Machine-learning estimates:

At the ML-DFT-r2SCAN level, Y3Ge5 on AlGaAs2(001) shows an interface energy of -0.16 J m-2.
According to ML-DFT-r2SCAN, PdGa on AlGaN2(0001) has an interface energy of 1.63 J m-2.
According to ML-DFT-r2SCAN, the RhSi/BAs(001) metal-semiconductor junction has an interface energy of 1.19 J m-2.
According to ML-DFT-r2SCAN, the TiS/Si(110) metal-semiconductor junction, with interfacial Ge has an interface energy of 1.21 J m-2.
According to ML-DFT-r2SCAN, the Eu/CdS(0001̄) metal-semiconductor junction has an interface energy of -5.10 J m-2.
According to ML-DFT-r2SCAN, the TaPt₃/InAlP₂(001) metal-semiconductor junction has an interface energy of 0.83 J m-2.
At the ML-DFT-r2SCAN level, the Sc₃RuC₄/3C-SiC(110) metal-semiconductor junction shows an interface energy of 1.78 J m-2.
According to ML-DFT-r2SCAN, the Pd₂Si/diamond(001) metal-semiconductor junction has an interface energy of 4.61 J m-2.
At the ML-DFT-r2SCAN level, ScRe2 on AlAs(110) shows an interface energy of 0.61 J m-2.
According to ML-DFT-r2SCAN, Rh2Sn on InP(001) has an interface energy of 0.28 J m-2.
At the ML-DFT-r2SCAN level, the YRh₂/ZnO(101̄0) metal-semiconductor junction shows an interface energy of -1.49 J m-2.
At the ML-DFT-r2SCAN level, the ScP/CdZnTe₂(110) metal-semiconductor junction shows an interface energy of 0.56 J m-2.